# Output of a DFT surrogate for materials that may not exist (not calculations)

PtPdNb14 (space group Cmmm, #65) by ML-r2SCAN → estimated band gap 0.00 eV